ML estimates for materials that may not exist.

Nb5CoGa2 (I4/mcm), Nb migration by the vacancy mechanism, path: the easiest | ML-r2SCAN on a learned potential's paths | migration barrier 1.04 eV
ErCr4Al8 (#139), V_Al^0, Al-rich | ML-DFT-r2SCAN | formation energy 2.08 eV
Mg5BeN4 (#59) | ML-DFT-HSE06 | electronic permittivity 4.67
Ni4Ir3Zn (#12) | ML-DFT-r2SCAN | formation energy -0.03 eV/atom